Co₂ScTiSi₄ (#99) by ML-r2SCAN -> interband ε2 (5 eV) 11.5
ScAgPd (P-6m2) by ML-r2SCAN -> interband ε2 (5 eV) 7.32